Estimates for ideal, clean interfaces

## Ti3O(0001) (P-31c)/LiNbO2(0001) (P6_3/mmc)
ML-r2SCAN+rVV10 results
remark: this method failed a lab check: work of separation
interface separation energy: 1.09 J/m2

## P213 RhSi(110) on F-43m YNiBi(110)
ML-r2SCAN+rVV10 results
remark: this method failed a lab check: work of separation
interface separation energy: 2.49 J/m2

## Fe2B(101) (I4/mcm)/NbO(100) (Pm-3m)
ML-r2SCAN+rVV10 results
interface separation energy: 4.23 J/m2

## Ta(110)/YB6(111)
ML-r2SCAN+rVV10 results
remark: this method has passed no lab check, and failed one on pairs that react
work of interfacial separation per unit area: 4.38 J/m2

## Na(110)/SnO2-terminated BaSnO3(001)
ML-r2SCAN+rVV10 results
remark: this method failed a lab check: a work of adhesion's change between two substrates
work of interfacial separation per unit area: 1.83 J/m2

## TaC(100) (Fm-3m)/B6As(10-11) (R-3m)
ML-r2SCAN+rVV10 results
remark: this method failed a lab check: work of separation
interface separation energy: 1.58 J/m2

## I4/mmm In(101) on P-3m1 CaMg2N2(10-11)
ML-r2SCAN+rVV10 results
remark: this method failed a lab check: work of separation
interface separation energy: 0.84 J/m2

## Ca2Ta2O7(110) (Fd-3m)/Sr3BiN(110) (Pm-3m)
ML-r2SCAN+rVV10 results
interface separation energy: 0.98 J/m2

## TaB2(10-11) (P6/mmm)/LaBi(100) (Fm-3m)
ML-r2SCAN+rVV10 results
interface separation energy: 1.52 J/m2

## Mn5Ge3(10-10) (P6_3/mcm)/Bi2Ir2O7(100) (Fd-3m)
ML-r2SCAN+rVV10 results
interface separation energy: 2.15 J/m2

## Ni(001)/VN(110)
ML-r2SCAN+rVV10 results
remark: this method has passed no lab check, and failed one on pairs that react
work of interfacial separation per unit area: 4.34 J/m2

## Mo2GaC(0001) (P6_3/mmc)/LaMg3(111) (Fm-3m)
ML-r2SCAN+rVV10 results
interface separation energy: 3.38 J/m2

## Ti(10-11) (P6_3/mmc)/Al(100) (Fm-3m)
ML-r2SCAN+rVV10 results
interface separation energy: 3.99 J/m2

## Mg(0001) (P6_3/mmc)/SiTe2(0001) (P-3m1)
ML-r2SCAN+rVV10 results
interface separation energy: 1.08 J/m2

## LaPt2(110) (Fd-3m)/Sc2Se3(001) (Fddd)
ML-r2SCAN+rVV10 results
remark: this method failed a lab check: work of separation
interface separation energy: 1.45 J/m2

## NbGa3(001) (I4/mmm)/LiPb(01-12) (R-3m)
ML-r2SCAN+rVV10 results
interface separation energy: 1.56 J/m2

## Pm-3n Mo3Ga(110) on P63/mcm Zr5Si3(10-10)
ML-r2SCAN+rVV10 results
interface separation energy: 4.59 J/m2

## P-1 Mg2V2O7(010) on I-42d CuInS2(101)
ML-r2SCAN+rVV10 results
interface separation energy: 0.44 J/m2

## InTe(100) (Fm-3m)/Fe3O4(111) (Fd-3m)
ML-r2SCAN+rVV10 results
interface separation energy: 1.48 J/m2

## Ti3Ge(101) (I-4)/Au(111) (Fm-3m)
ML-r2SCAN+rVV10 results
interface separation energy: 3.44 J/m2

## I41/a SrZnF4(001) on Aem2 Bi2TeO5(100)
ML-r2SCAN+rVV10 results
interface separation energy: 0.62 J/m2

## CuAl(001) (C2/m)/Co(10-10) (P6_3/mmc)
ML-r2SCAN+rVV10 results
interface separation energy: 3.42 J/m2

## CuMnAs(100) (P4/nmm)/TaTe2(20-1) (C2/m)
ML-r2SCAN+rVV10 results
interface separation energy: 0.97 J/m2

## Ti3Al(10-10) (P6_3/mmc)/Pd2Si(10-10) (P-62m)
ML-r2SCAN+rVV10 results
interface separation energy: 3.88 J/m2

## PtGe2(010) (Pnnm)/La(0001) (P6_3/mmc)
ML-r2SCAN+rVV10 results
interface separation energy: 2.64 J/m2

## MoP(10-11) (P-6m2)/Ca2PI(0001) (R-3m)
ML-r2SCAN+rVV10 results
remark: this method failed a lab check: work of separation
interface separation energy: 0.53 J/m2

## Fm-3m VH2(110) on P-3m1 PtTe2(0001)
ML-r2SCAN+rVV10 results
interface separation energy: 1.22 J/m2

## P-6m2 TaN(10-11) on Fd-3m LiGa(111)
ML-r2SCAN+rVV10 results
interface separation energy: 2.65 J/m2

## Hf3Ge2(111) (P4/mbm)/Ta3B2(100) (P4/mbm)
ML-r2SCAN+rVV10 results
interface separation energy: 3.82 J/m2

## Zr(10-11) (P6_3/mmc)/BaF2(111) (Fm-3m)
ML-r2SCAN+rVV10 results
remark: this method failed a lab check: work of separation
interface separation energy: 1 J/m2

## P6/mmm YB2(10-10) on P63/mcm Sc5Si3(0001)
ML-r2SCAN+rVV10 results
interface separation energy: 4.59 J/m2

## Ti3Se4(10-10) (P6_3/m)/MoO2(10-1) (P2_1/c)
ML-r2SCAN+rVV10 results
interface separation energy: 1.73 J/m2